Rough figures, taken from calculations and perturbed at random.

Note that the approximate r²SCAN substitutional impurity energy on the indium site in the bulk region of In₀.₅Al₀.₅As, referenced to the principal interface site for Mn substituting for Al, Ga or In at the In₀.₅Al₀.₅As/In₀.₅Ga₀.₅As(001) interface (1.44×10¹⁴ per cm²) is 0.22 eV.
Note that the approximate HSE06 E_b for neutral defects (> 0 is attractive) for the complex formed by a tungsten vacancy and a rhenium dopant on a tungsten site in 2H-tungsten disulphide (remark: the donor level of Re_W is probably too deep) is about 1.8 eV.
For the complex formed by the fluorine interstitial and a gallium dopant on a zirconium site in monoclinic zirconium dioxide (P2₁/c) (remark: F_i can rearrange into a lower defect), the E_b for Ga(Zr)⁻ + Fᵢ⁻ → (Ga(Zr)–Fᵢ)²⁻ (> 0 is attractive) at the approximate HSE06 level of theory is 0.41 eV.
Within approximate r²SCAN+rVV10 with HSE06 band edges, the valence band offset of the film with respect to the substrate for cubic Ag₃PO₄ (110) grown on cubic BAs (110) comes to about -1.74 eV.
The predicted E_b for Fermi level at the host's own trapped hole's level (> 0 is attractive) for the complex formed by an oxygen vacancy and an aluminum dopant on a gallium site in β-gallium(III) oxide (C2/m) (remark: Al_Ga–v_O(+2) has rearranged away from the named sites), using approximate HSE06, is about 0.05 eV.
Density functional theory with approximate r²SCAN puts the energy of segregation to the interface from within GaAs for B_Al or B_Ga at the AlAs/GaAs(001) interface (1.56×10¹⁴ per cm²) at 0.0 eV.
The highest saddle-point energy for solute jumps for migration of the As(Te)–V(Te) pair in zinc telluride (F-43m, zinc-blende, q = +1), according to approximate HSE06, is about 2.2 eV.
For the metastable (+/0) defect level above the top of the valence band for the complex formed by a gallium dopant on an aluminum site and a fluorine dopant on an oxygen site in θ-aluminum oxide (C2/m), the approximate r²SCAN value is about 4.19 eV.
The metastable (+/0) defect level above the top of the valence band for the complex formed by an aluminum dopant on a zinc site and an aluminum dopant on a zinc site in zinc-blende ZnTe, according to approximate r²SCAN, is about 1.62 eV.
Using approximate HSE06 with spin–orbit coupling, we find that the conduction band offset of the second layer with respect to the first layer for the junction between In₀.₀₆₂₅Al₀.₆₂₅Ga₀.₃₁₂₅As₀.₈₇₅Sb₀.₁₂₅ and In₀.₁₈₇₅Al₀.₈₁₂₅As₀.₅₆₂₅Sb₀.₄₃₇₅, coherently strained to (001)-oriented InP is 0.14 eV.
With exchange and correlation described by approximate r²SCAN+rVV10, the separation work for cubic Co₂MnSi (111) deposited on orthorhombic Pd₃Te₂ (110) is about 3.1 J m-2.
